These calculated values have been blurred a little, so none is exact

| formula | symmetry | system | theory | remark | result |
|---|---|---|---|---|---|
| HfZrO4 | Pc | migration of interstitial silver, ordered ferroelectric, charge +2, unpaired electrons: 1 | approximate HSE06 | - | kinetic barrier to long-range diffusion (along [1 0 0]) 1.34 eV |
| Ge-I | - | As at a site normally held by Ge and Si on the Ge sublattice side by side | approximate HSE06 | - | binding energy with pair and constituents neutral -0.06 eV |
| 4H-SiC | P63mc | Al on Si's site next to Ge on Si's site | approximate HSE06 | - | binding energy in the neutral charge state 0.25 eV |
| wurtzite AlN | - | Hf on Al's site next to Zn on Al's site | approximate HSE06 | - | 0/-1 charge-state transition energy above the VBM 5.08 eV |
| monoclinic HfO2 | - | complex of one Sr atom in place of a host Hf atom and one C atom in place of a host O atom at nearest-neighbour separation | approximate HSE06 | C_O–Sr_Hf(+4) may not be converged; the host may rearrange around C_O(+6); C_O(+6) may not be converged | complex binding energy, C_O(+6) + Sr_Hf(-2) → C_O–Sr_Hf(+4) 3.34 eV |
| monoclinic ZrO2 | - | carbon atom occupying an oxygen site | approximate HSE06 | C_O(+6) may not be converged; the host may rearrange around C_O(+4) | transition level above valence band (+6/+4) 2.43 eV |
| wurtzite GaN | P63mc | Fe-on-Ga substitution and the V_Ga defect side by side | approximate HSE06 | - | pair binding energy for a Fermi level at mid-gap 0.42 eV |
| α-Al2O3 | - | nearest-neighbor pair of nitrogen in place of one oxygen atom and magnesium at an aluminum site | approximate HSE06 | - | energy of the +2/+1 transition above the valence band top 1.91 eV |